(112)-oriented Ir2YAsN surface in Cmcm by ML-r2SCAN meta-GGA -> surface formation energy 1.04 J/m^2
MnRhSb6 in Pn-3 by ML-DFT (PBEsol) -> bulk resistivity at room temperature 73 uOhm cm